Machine-learning estimates for known or invented materials (not first-principles results)

ML-r²SCAN run on strontium titanate (space group #221) finished: r2SCAN electronic dielectric constant = 5.66